Estimates for ideal, clean interfaces

When trirutile Bi$_{2}$MgO$_{6}$(100) on top of rhombohedral Sb$_{2}$TeSe$_{2}$(0001) is calculated with ML-estimated r²SCAN+rVV10, the work of separation is 0.8 J/m². We ran ML-estimated r²SCAN+rVV10 on rhombohedral As(0001) on top of orthorhombic MgGeN$_{2}$(100) (remark: this method failed a lab check: work of separation) and found that its work of separation is 0.9 J/m².